Output of a DFT surrogate (not first-principles results)

Y₆Mg₃Zn₃Sn₆Sb₁₄ (Pmmm, no. 47)
functional: ML-r2SCAN+rVV10
bulk modulus B_0: 57 GPa

amorphous Al53Si28Ta19 oxide
functional: ML-r2SCAN+rVV10
remark: a learned potential made the glass
mass density: 3.98 g/cm3

Mg2InAsN4 (Pmn21)
functional: ML-hybrid DFT (HSE06)
formation enthalpy: -0.40 eV per atom

SrCu3 (Pmmn)
functional: ML-DFT (r2SCAN)
estimated band gap: 0.00 eV

Cu₂CdSnS₄(101) (I4̄2m, no. 121), from the bulk band edges
functional: ML-r2SCAN+rVV10
ionization potential (IP): 5.27 eV

GaS monolayer/Pd (111) interface
functional: ML-r2SCAN+rVV10
unrelaxed work of separation W_sep: 1.16 J/m²

Y₅Zr₅In₄C₅ (P3m1, no. 156)
functional: ML-DFT (r2SCAN)
shear modulus: 63 GPa

La₄Ta₂Ge₃Pd₃Rh₈ (P4̄m2, no. 115)
functional: ML-DFT (r2SCAN)
plasma frequency ω_p: 2.54 eV

BaYLiSe₃ (Cmcm, no. 63)
functional: ML-DFT (r2SCAN)
effective mass of holes: 0.81 m_0

Zn₅Sn₅As₃P₃ (Cm, no. 8)
functional: ML-r2SCAN+rVV10
remark: without LO-TO splitting
highest phonon wavenumber at q = 0 (without LO–TO splitting): 337 cm-1

MoSi₂N₄ monolayer/TiSe₂ interface
functional: ML-r2SCAN+rVV10 with HSE06 band edges
remark: this method failed a lab check
barrier height Φ_Bn: 1.79 eV

melt-quenched amorphous germanium-silicon-antimony-sulfur (68 at.% Ge, 9 at.% Si, 13 at.% Sb and 10 at.% S)
functional: ML-r2SCAN+D3
remark: a learned potential made the glass
estimated E_gap (excl. tail states): 1.25 eV

Ba₄MgZnB₄O₁₂(0001) (R3̄m, no. 166), from the bulk band edges
functional: ML-DFT (r2SCAN)
ionization potential (IP): 4.48 eV

AlB₂ (101̄1) [P6/mmm] contact on CaO (100) [Fm3̄m]
functional: ML-r2SCAN+rVV10 with HSE06 band edges
remark: this method failed a lab check
barrier height Φ_Bn: 2.01 eV

Al₂Zn₃In₃Pt₈ (P4/mmm, no. 123)
functional: ML-DFT (r2SCAN)
room-temperature resistivity: 8.4 μΩ·cm

Si/Al0.5625Ga0.4375As0.6875P0.125Sb0.1875 on GaAs(001)
functional: ML-HSE06+SOC
remark: this method failed a lab check
valence band offset E_v(first layer) − E_v(second layer): -0.09 eV

Zr (0001)/In₂O₃ (110) (bixbyite structure) interface
functional: ML-r2SCAN+rVV10 with HSE06 band edges
barrier height Φ_Bn: -0.51 eV

CaBiF5 (C2/c)
functional: ML-DFT (r2SCAN)
effective mass of holes: 1.98 m_0

Sr₅Ge₃(112) (P4/ncc, no. 130)
functional: ML-RPBE
E_ads(C) from RPBE: 3.02 eV

ErNiGa₂ (Cmcm, no. 63)
functional: ML-DFT (r2SCAN)
bulk modulus B_0: 109 GPa

a-SiO₂/(U,Ce)O_x/a-HfO₂ (U:Ce = 75:25 in the interlayer)
functional: ML-DFT (r2SCAN)
remark: a learned potential made the glass; this method failed a lab check; the HfO2 is largely crystalline
V_th shift: -0.337 V

double perovskite Sr₂YSbO₆
functional: ML-hybrid DFT (HSE06)
estimated band gap: 5.83 eV

Ca2NbScO6 (P21/c)
functional: ML-DFT (r2SCAN)
estimated band gap: 3.80 eV

Sb (0001)/LaOBr (001) (matlockite structure) interface
functional: ML-r2SCAN+rVV10
remark: this method failed a lab check
work of separation: 0.21 J/m²

Na₃Bi₂PuS₆ (C2/m, no. 12), neutral vacancy on the Pu sublattice, Pu-rich conditions
functional: ML-r2SCAN+rVV10
formation energy E_f: 5.88 eV

AgSn₅Te₆ (C2/m, no. 12)
functional: ML-r2SCAN+rVV10
plasma frequency ω_p: 3.11 eV

KInSn₄S₁₀ (C2/m, no. 12)
functional: ML-r2SCAN+rVV10
effective mass of holes: 1.49 m_0

Pt (111) [Fm3̄m] on BaZnOS (010) [Cmcm]
functional: ML-r2SCAN+rVV10
remark: this method failed a lab check
work of separation: 1.35 J/m²

TmGeNbO₆ (P4₂nm, no. 102)
functional: ML-DFT (r2SCAN)
remark: without LO-TO splitting
highest phonon wavenumber at q = 0 (without LO–TO splitting): 820 cm-1

Sr₂SiSe₄ (Pnma, no. 62)
functional: ML-DFT (r2SCAN)
direction-averaged phonon thermal conductivity of the isotopically pure crystal at 300 K from the Boltzmann transport equation with r2SCAN: 1.23 W/mK

MgSiAg₂ (I4̄m2, no. 119)
functional: ML-DFT (r2SCAN)
formation enthalpy: 0.07 eV per atom

V₂C (110) [Pbcn] contact on BN (110) [F4̄3m]
functional: ML-r2SCAN+rVV10 with HSE06 band edges
remark: this method failed a lab check
barrier height Φ_Bn: 3.01 eV